# Predictions of a model fitted to DFT for known or invented materials (not calculations)

[ML-HSE] orthorhombic Na4Bi2O5(100) surface (space group Pnna, #52), from the bulk band edges: ionization energy = 5.34 eV
[ML-r²SCAN] rhombohedral Ba6CaTi(AlO3)6 (space group R-3, #148), Ca and Ba on each other's sites, charge: 0: energy to exchange two nearby atoms = 0.49 eV